Estimated by a model fitted to DFT

estimated r²SCAN+rVV10 predicts that a uranyl fluoride (0001)/lutetium orthovanadate (100) junction has a work of separation of 0.35 J/m². estimated r²SCAN+rVV10 gives a LaRh2(100)/zirconium digermanide (010) junction a work of separation of 3.63 J/m². estimated r²SCAN+rVV10 gives P63/mmc NbSe2(0001) on P42/mnm TaO2(101) a work of separation of 1.24 J/m². estimated r²SCAN+rVV10 gives a titanium silicon carbide (10-12)/copper gallium oxide (01-12) junction (remark: this method failed a lab check: work of separation) a work of separation of 2.15 J/m². estimated r²SCAN+rVV10 gives a TmTl(100)/nickel antimonide (10-10) junction a work of separation of 2.55 J/m². estimated r²SCAN+rVV10 predicts that a ScPt3(110)/indium monotelluride (100) junction has a work of separation of 2.32 J/m². estimated r²SCAN+rVV10 gives an iron platinum (100)/nickel disilicide (110) junction a work of separation of 3.91 J/m². estimated r²SCAN+rVV10 predicts that Fm-3m MgS(100) on Fm-3m SrS(100) has a work of separation of 0.42 J/m². estimated r²SCAN+rVV10 predicts that Fddd Sc2Se3(001) on Pm-3m RbCaF3(110) has a work of separation of 1.1 J/m². estimated r²SCAN+rVV10 predicts that Pb(111) on LiTaO3(10−10) (lithium niobate structure) (remark: this method failed a lab check: a work of adhesion's change between two substrates) has a work of separation of 0.51 J/m². estimated r²SCAN+rVV10 predicts that Pm-3m Sr3SnO(100) on I-42d SiO2(110) (remark: this method failed a lab check: work of separation) has a work of separation of 2.34 J/m². estimated r²SCAN+rVV10 gives a zinc(0001)/copper(I) bromide (110) junction (remark: this method failed a lab check: work of separation) a work of separation of 0.6 J/m². estimated r²SCAN+rVV10 gives a tantalum ditelluride (20-1)/Y4C5(010) junction a work of separation of 1.51 J/m². estimated r²SCAN+rVV10 gives a lanthanum tristannide (110)/scandium(III) telluride (001) junction (remark: this method failed a lab check: work of separation) a work of separation of 0.88 J/m². estimated r²SCAN+rVV10 predicts that a nickel monoboride (111)/iron platinum (001) junction has a work of separation of 4.75 J/m². estimated r²SCAN+rVV10 gives Cmcm YGe(010) on Fm-3m Mg2Sn(111) (remark: this method failed a lab check: work of separation) a work of separation of 1.36 J/m². estimated r²SCAN+rVV10 gives Fm-3m Co2FeAl(110) on P-3m1 CaI2(0001) (remark: this method failed a lab check: work of separation) a work of separation of 0.25 J/m². estimated r²SCAN+rVV10 gives a MgPd(111)/tantalum carbide (100) junction a work of separation of 2.23 J/m². estimated r²SCAN+rVV10 gives a platinum digermanide (010)/Ru2Si(001) junction a work of separation of 2.96 J/m². estimated r²SCAN+rVV10 predicts that a Cu3Au(110)/sodium magnesium fluoride (001) junction (remark: this method failed a lab check: work of separation) has a work of separation of 0.74 J/m². estimated r²SCAN+rVV10 predicts that a tantalum diantimonide (001)/BaAg2(011) junction has a work of separation of 1.37 J/m². estimated r²SCAN+rVV10 gives a tantalum hemicarbide (10-10)/erbium antimonide (100) junction a work of separation of 2.86 J/m². estimated r²SCAN+rVV10 predicts that a platinum manganese (110)/beryllium(0001) junction has a work of separation of 3.76 J/m². estimated r²SCAN+rVV10 gives a Pt3Si(11-1)/magnesium chloride (0001) junction (remark: this method failed a lab check: work of separation) a work of separation of 0.3 J/m².